formula, space group, method, hole Fröhlich coupling constant
magnesium dioxide (MgO₂), "C2/c, #15", ML-r²SCAN, 5
Li₂Na₂NpO₄, "C2/m, #12", ML-r²SCAN, 9
neodymium oxysulphide (Nd₂O₂S), "P3̄m1, #164", ML-r²SCAN, 2.4
AgF₆Li, "R3̄, #148", ML-r²SCAN, 5